formula; space group; case; functional; remark; result
amorphous Sb45In10Te28Se17; -; -; ML-r2SCAN+rVV10; a learned potential made the glass; elastic modulus 25.5 GPa
MgAlSbS; R3m; -; ML-r2SCAN; -; directionally averaged lattice thermal conductivity κl at room temperature for a monoisotopic composition (Peierls–Boltzmann equation, r2SCAN) 14.7 W/(m·K)
LaYNBr3; C2/m; -; ML-r2SCAN+rVV10; -; predicted E_gap 2.53 eV
Pm-3m PrCd(111) on F-43m BN(111)B; -; -; ML-r2SCAN+rVV10; this method failed a lab check; ideal work of separation 2.92 J m⁻²
InAs; F-43m; Sb on As's site, in the growth that favours it most; ML-r2SCAN with HSE06 band edges; further charges may be stable; midgap formation energy 0.11 eV
BaMg7Zn5; Imm2; -; ML-r2SCAN; -; bulk modulus 46.1 GPa
K2Rb2WBr2O3; P-1; -; ML-HSE06; -; predicted E_gap 2.37 eV
BaRh2O4; Pnma; -; ML-DD-RSH-CAM with spin-orbit coupling; -; predicted E_gap 3.11 eV
(001)-oriented Tc2ZnSn surface; P21/m; -; ML-r2SCAN; -; E_vac − EF 4.45 eV
LiZn(110) (Fd-3m)/MgO(100) (Fm-3m); -; -; ML-r2SCAN+rVV10 with HSE06 band edges; this method failed a lab check; barrier height ΦBn 3.00 eV
ZnAs2(100) (P21/c)/LaSF(001) (P4/nmm) interface; -; -; ML-r2SCAN+rVV10 with HSE06 band edges; -; Ev(ZnAs2) - Ev(LaSF) 2.23 eV
(10-11)-oriented NdThB2CN3 surface; R32; -; ML-r2SCAN; 4f levels left out; VBM depth below vacuum 3.40 eV
B2MgHfO6; R-3; -; ML-r2SCAN; -; predicted E_gap 5.71 eV
amorphous Fe64Ni25Zr11; -; -; ML-r2SCAN; a learned potential made the glass; mass density (ρ) 7.83 g/cc
Sn(100)/Ga2O3(010) (β-gallia structure); -; -; ML-r2SCAN+rVV10 with HSE06 band edges; -; barrier height ΦBn 0.98 eV
amorphous Ga6Nb20Se55Te19; -; -; ML-r2SCAN+rVV10; a learned potential made the glass; formation energy relative to the pure elements -0.46 eV/atom
Ge3TcS8F48; C2/m; -; ML-HSE06; -; predicted E_gap 4.08 eV
gittinsite (CaZrSi2O7); -; Fe_Ca center; ML-r2SCAN with HSE06 band edges; further charges may be stable; charge-state transition level (−1/0) referenced to the VBM 5.21 eV
amorphous Al0.55B0.28Si0.17O1.585; -; -; ML-r2SCAN with HSE06's shift; "a learned potential made the glass; this method failed a lab check"; predicted E_Tauc 6.45 eV
Nb(110) on Li3PO4(110) (lithiophosphate structure); -; -; ML-r2SCAN+rVV10 with HSE06 band edges; -; barrier height ΦBn 3.61 eV
CdFe3H8N2F11; C2; -; ML-HSE06; -; predicted E_gap 2.15 eV
Ta(110)/Si2N2O(010) (sinoite structure); -; -; ML-r2SCAN+rVV10 with HSE06 band edges; -; barrier height ΦBn 3.69 eV
scandium niobate; P2/c; -; ML-r2SCAN+rVV10; -; formation energy -3.42 eV/atom
GeO2(100) (P42/mnm)/CuInSe2(101) (I-42d) stack; -; -; ML-r2SCAN+rVV10; this method failed a lab check; ideal work of separation 0.41 J m⁻²
Ga in Cu at 850 K; -; -; ML-r2SCAN; -; intergranular segregation free energy -0.22 eV
Y2Mg3P4; P-3m1; C on P's site; ML-r2SCAN with HSE06 band edges; further charges may be stable; charge-state transition level (−1/0) referenced to the VBM 0.04 eV
amorphous SiO2/HfO2 with an oxide layer of Ga; -; -; ML-r2SCAN; "a learned potential made the glass; this method failed a lab check; the HfO2 is largely crystalline"; threshold voltage shift ΔVth 0.134 V
MnLaTe2; P4/mmm; -; ML-r2SCAN+rVV10; -; bulk modulus 57 GPa
SrTe(100) (Fm-3m)/BeO(10-10) (P63mc) stack; -; -; ML-r2SCAN+rVV10; this method failed a lab check; ideal work of separation 0.51 J m⁻²
A15 tungsten; -; zinc dissolved at low concentration; ML-r2SCAN; -; enthalpy of dissolution of the solute from its elemental form 0.99 eV
sodium fluoroberyllate; Ama2; -; ML-r2SCAN; -; predicted E_gap 7.58 eV
amorphous Cl50Si50 oxide; -; -; ML-r2SCAN with HSE06's shift; "a learned potential made the glass; this method failed a lab check"; predicted E_Tauc 6.01 eV